Estimated by a model fitted to DFT

We ran ML-estimated HSE06 on a Li–P defect pair (Li_i–P_Ga) in wurtzite gallium nitride in P63mc and found that its pairing energy for EF = Ev + Eg/2 (energy released on pairing) is -0.9 eV. When P on Hf's site next to interstitial Be in monoclinic HfO2 in P21/c is calculated with surrogate HSE06, the pairing energy for (P_Hf–Be_i)′ from P_Hf′ + Be_i^× (energy released on pairing) is 2.26 eV. When Sc on C's site next to interstitial K in 4H-SiC in P63mc is calculated with ML-estimated HSE06, the pairing energy for (Sc_C–K_i)^•• from Sc_C^• + K_i^• (energy released on pairing) is 0.29 eV. We ran estimated HSE06 on a vacancy–Ca defect pair (V_O–Ca_Ga) in β-gallium oxide in C2/m and found that its pairing energy for (Ca_Ga–V_O)′ from Ca_Ga′ + V_O^× (energy released on pairing) is 0.31 eV. We ran estimated HSE06 on Se on O's site next to Zr on Mg's site in MgO in Fm-3m and found that its pairing energy for (Se_O–Zr_Mg)^× from Se_O^× + Zr_Mg^× (energy released on pairing) is 0.49 eV. We ran ML-estimated HSE06 on a W–Mg defect pair (W_Al–Mg_La) in rhombohedral perovskite lanthanum aluminate and found that its pairing energy for (Mg_La–W_Al)′′ from Mg_La′ + W_Al′ (energy released on pairing) is 0.18 eV. We ran estimated HSE06 on Li on Al's site next to Se on O's site in theta-Al2O3 in C2/m and found that its pairing energy for (Li_Al–Se_O)^•••• from Li_Al^• + Se_O^••• (energy released on pairing) is 5.4 eV. When a vacancy–Be defect pair (V_In–Be_In) in bixbyite indium oxide is calculated with ML-estimated HSE06, the pairing energy for n-type limit, EF = Ec (energy released on pairing) is -0.75 eV. We ran ML-HSE06 on a Ti–Ti defect pair (Ti_Si–Ti_Si) in beta-silicon nitride in P63/m and found that its pairing energy for neutral pair from neutral constituents (energy released on pairing) is 0.09 eV. When a Zr–Bi defect pair (Zr_Si–Bi_Si) in diamond cubic silicon in Fd-3m is calculated with ML-predicted HSE06, the pairing energy for neutral pair from neutral constituents (energy released on pairing) is 0.1 eV. We ran ML-predicted HSE06 on Mg on Zr's site next to W on Hf's site in HfZrO4 in Pc (an ordered alloy) and found that its pairing energy for neutral pair from neutral constituents (energy released on pairing) is 5.26 eV. When an O–Se defect pair (O_i–Se_O) in monoclinic zirconia in P21/c is calculated with surrogate HSE06, the pairing energy for (Se_O–O_i)^•• from Se_O^•• + O_i^× (energy released on pairing) is 1.63 eV. We ran surrogate HSE06 on a K–Te defect pair (K_i–Te_C) in cubic diamond (carbon) and found that its pairing energy for (Te_C–K_i)^• from Te_C^× + K_i^• (energy released on pairing) is 0.57 eV. When a Sn–Mg defect pair (Sn_Al–Mg_Al) in wurtzite aluminum nitride is calculated with ML-predicted HSE06, the pairing energy for (Mg_Al–Sn_Al)^× from Mg_Al′ + Sn_Al^• (energy released on pairing) is 0.56 eV. When an O–As defect pair (O_i–As_O) in alpha-quartz silica is calculated with ML-HSE06, the pairing energy for (As_O–O_i)^••• from As_O^•• + O_i^• (energy released on pairing) is 4.3 eV.